Compound  Space group  Case  Theory  Remark  Result
stack of two LuTe3 monolayers  -  -  ML-r²SCAN+rVV10  this method failed a lab check  work of separation 0.391 J/m²
Ta2Fe2Te9  P-6  -  ML-DFT-r2SCAN  -  ρ(300 K) 170 uOhm cm
1L α-In2Se3 (octahedral In down)/Sc(0001)  -  -  ML-r²SCAN+rVV10  -  energy per unit area to separate the interface into unrelaxed slabs 6.59 J/m²
La2SnTe  Pmmm  -  ML-r²SCAN+rVV10  -  shear modulus G 28.3 GPa
In0.5Ga0.5As/In0.875Ga0.125As0.0625P0.9375 interface, strained to Al0.0625Ga0.9375As (001)  -  -  ML-HSE06 with spin–orbit coupling  this method failed a lab check  electron barrier from the first layer into the second layer 0.21 eV
amorphous La36Zr23Al22Si19 oxide  -  -  ML-r²SCAN+rVV10  a learned potential made the glass  density ρ 4.86 g cm⁻³
ZnO(11−20)–Pd(111) interface  -  -  ML-r²SCAN+rVV10 with HSE06 band edges  -  electron injection barrier 0.57 eV
K3CdO4  Pm-3m, #221  -  ML-GW (G0W0@r²SCAN)  -  estimated energy band gap 2.09 eV
TiO2  C2/m  Ba on O's site, in the growth that favours it most  ML-r²SCAN with HSE06 band edges  further charges may be stable  energy of defect formation with the Fermi level at the gap centre 1.51 eV
La(BH4)3(100) surface  Fm-3c, #226  -  ML-DFT-r2SCAN  -  ionization potential 7.91 eV
a-Si47H53 (at.%, mass density 1.778 g cm⁻³)  -  -  ML-DFT-r2SCAN  a learned potential made the glass  ε(0) 8.1
Zr2Ag/AlGaN2(0001) contact  -  -  ML-r²SCAN with HSE06 band edges  this method failed a lab check  electron injection barrier 1.49 eV
P4/nmm ZrSiSe(001) contact to R-3m B(01-12)  -  -  ML-r²SCAN+rVV10 with HSE06 band edges  this method failed a lab check  electron injection barrier 1.31 eV
amorphous Ge17As17Ga12Se54  -  -  an ML model of a learned potential  -  density ρ 4.47 g cm⁻³
LaRu2/AlN(0001) contact  -  -  ML-r²SCAN with HSE06 band edges  this method failed a lab check  electron injection barrier 2.65 eV
Pd3IrIn2S6  P-3m1, #164  -  ML-r²SCAN+rVV10  -  bulk modulus 80 GPa
bilayer Zn3Al2S6  -  -  ML-r²SCAN+rVV10  this method failed a lab check  work of separation 0.392 J/m²
Sr2ZnSbN  Aea2, #41  -  ML-r²SCAN+rVV10  -  estimated energy band gap 0.44 eV
1L Bi2Te3/Ni(110)  -  -  ML-r²SCAN+rVV10 with HSE06 band edges  this method failed a lab check  electron injection barrier -0.62 eV
Ba3Ga2As4(010) surface  C2/c, #15  from the bulk band edges  ML-DFT-HSE06  -  ionization potential 3.23 eV
Fd-3m Fe3O4(100) contact to Fm-3m LaN(100)  -  -  ML-r²SCAN+rVV10 with HSE06 band edges  this method failed a lab check  electron injection barrier -0.31 eV
Ca8Ge2Bi2Te7  P21/c, #14  -  ML-DFT-r2SCAN  -  bulk modulus 37.6 GPa
a-(SiO2)0.682(Li2O)0.136(GeO2)0.182  -  -  ML-r²SCAN+rVV10  a learned potential made the glass  density ρ 2.63 g cm⁻³
Lu2CSe  P63/mmc  (10-10) surface  ML-DFT-r2SCAN  -  surface energy per unit area 1.14 J/m²
amorphous SiO2/HfO2 with an oxide layer of 75% Ta and 25% La  -  -  ML-DFT-r2SCAN  a learned potential made the glass; this method failed a lab check; the HfO2 is largely crystalline  Vth shift -0.264 V
Rb3NaAu2Te2S(001) surface  Cmcm, #63  -  ML-DFT-r2SCAN  -  surface energy per unit area 0.22 J/m²
Zr10Ga5Ag18Pd27  P4, #75  -  ML-DFT-r2SCAN  -  formation energy per atom -0.50 eV per atom
amorphous Y84Al9Ta7 oxide  -  -  ML-r²SCAN+rVV10  a learned potential made the glass  density ρ 5.30 g cm⁻³
TiAl2Si  P-3, #147  -  ML-DFT-r2SCAN  -  estimated energy band gap 0.00 eV
1L GaTe/ZrSiTe  -  -  ML-r²SCAN+rVV10  -  energy per unit area to separate the interface into unrelaxed slabs 0.24 J/m²
Ni(BF4)F  P-1, #2  -  ML-DFT-HSE06  -  estimated energy band gap 6.03 eV
Sr2Bi2O2Te3  C2/m, #12  -  ML-r²SCAN+rVV10, quasi-harmonic to first order  -  average linear CTE at 300 K (r2SCAN) 15.2 ×10⁻⁶ K⁻¹